{"formula": "ordered Hg0.2Zn0.8Se", "sg": "P21", "case": "carriers: both", "xc": "ML-HSE06 with spin-orbit coupling where it matters, over all directions", "electron effective mass [mₑ]": 0.125}
{"formula": "YSn2TaN4", "sg": "I-42m", "xc": "ML-r²SCAN+rVV10", "electron effective mass [mₑ]": 0.52}
{"formula": "InTeO3", "sg": "P21/m", "xc": "ML-r2SCAN", "electron effective mass [mₑ]": 0.93}
{"formula": "Sn(TeO3)2", "sg": "P21/c", "xc": "ML-r2SCAN", "electron effective mass [mₑ]": 1.42}